Surrogate-model predictions

TiAl3(101)/Ga(100) stack by ML-predicted r2SCAN+rVV10 -> work of separation 2.7 J/m²
Dy(10-10)/Li(100) stack by ML-predicted r2SCAN+rVV10 -> work of separation 1.3 J/m²
Ir(100)/PdGa(110) stack by ML-predicted r2SCAN+rVV10 -> work of separation 4.5 J/m²
Co(0001) on NbSi2(0001) (C40 structure) by ML-predicted r2SCAN+rVV10 (remark: this method has passed no lab check, and failed one on pairs that react) -> work of separation 4.3 J/m²
ZrPtGe(001)/Rb2PtCl6(111) stack by ML-predicted r2SCAN+rVV10 (remark: this method failed a lab check: work of separation) -> work of separation 0.9 J/m²
Ta2N(11-2-1)/Co2B(110) stack by ML-predicted r2SCAN+rVV10 -> work of separation 4.5 J/m²
β-W(110)/Pt(100) stack by ML-predicted r2SCAN+rVV10 -> work of separation 6.2 J/m²
CoB(210)/ZnSb(100) stack by ML-predicted r2SCAN+rVV10 (remark: this method failed a lab check: work of separation) -> work of separation 1.9 J/m²
HfSi(001)/Ca(110) stack by ML-predicted r2SCAN+rVV10 -> work of separation 1.7 J/m²
ThN(100)/SrWO4(112) stack by ML-predicted r2SCAN+rVV10 (remark: this method failed a lab check: work of separation) -> work of separation 1.6 J/m²
P42/mnm V8N(100) on Pn-3m Cu2O(110) by ML-predicted r2SCAN+rVV10 (remark: this method failed a lab check: work of separation) -> work of separation 4.1 J/m²
Cu3TaS4(100)/FeS2(100) stack by ML-predicted r2SCAN+rVV10 -> work of separation 1 J/m²
PtF4(010)/tetragonal HfO2(101) stack by ML-predicted r2SCAN+rVV10 -> work of separation 0.8 J/m²
Ir(100)/VRh3(111) stack by ML-predicted r2SCAN+rVV10 -> work of separation 5.6 J/m²
Fm-3m CsF(100) on Fm-3m LiF(100) by ML-predicted r2SCAN+rVV10 -> work of separation 0.3 J/m²
TiB2(0001)/TlBiTe2(0001) stack by ML-predicted r2SCAN+rVV10 (remark: this method failed a lab check: work of separation) -> work of separation 2.3 J/m²
Fm-3m Pd(111) on I4/mcm Nb5Si3(110) by ML-predicted r2SCAN+rVV10 -> work of separation 4.6 J/m²
BeSe(100)/ZnSiN2(010) stack by ML-predicted r2SCAN+rVV10 -> work of separation 2.2 J/m²
AgMg(110)/B-terminated MgB2(10−14) (aluminium diboride type) by ML-predicted r2SCAN+rVV10 (remark: this method has passed no lab check, and failed one on pairs that react) -> work of separation 1.7 J/m²
CuAu3(111)/Ag(111) stack by ML-predicted r2SCAN+rVV10 -> work of separation 2.6 J/m²
C2/m TiO(20-1) on P213 RhSi(100) by ML-predicted r2SCAN+rVV10 -> work of separation 2.6 J/m²
Pm-3m TmIn3(111) on P63/mmc Ru(0001) by ML-predicted r2SCAN+rVV10 -> work of separation 3.3 J/m²
I4/mcm Zr2Ni(110) on Pm-3m BaNbO3(111) by ML-predicted r2SCAN+rVV10 -> work of separation 2.9 J/m²
MoC(10-10)/PaAs2(001) stack by ML-predicted r2SCAN+rVV10 -> work of separation 2.7 J/m²
Nb5B6(010)/TiC(100) stack by ML-predicted r2SCAN+rVV10 -> work of separation 3.7 J/m²
AlInP2(001) [zincblende (100)]/NaInS2(10-14) stack by ML-predicted r2SCAN+rVV10 -> work of separation 0.8 J/m²
SrMg(100)/CsICl2(12-32) stack by ML-predicted r2SCAN+rVV10 (remark: this method failed a lab check: work of separation) -> work of separation 2.7 J/m²
Cmce KO(010) on P63/mmc CuAlO2(10-10) by ML-predicted r2SCAN+rVV10 -> work of separation 0.4 J/m²
Cu2GeS3(010)/HfS3(001) stack by ML-predicted r2SCAN+rVV10 -> work of separation 0.3 J/m²
VRh3(111)/GaP(110) stack by ML-predicted r2SCAN+rVV10 (remark: this method failed a lab check: work of separation) -> work of separation 2.9 J/m²
CrB(010)/MgSe2(100) stack by ML-predicted r2SCAN+rVV10 (remark: this method failed a lab check: work of separation) -> work of separation 2.4 J/m²
LaCd(110)/LaOF(100) stack by ML-predicted r2SCAN+rVV10 (remark: this method failed a lab check: work of separation) -> work of separation 1.6 J/m²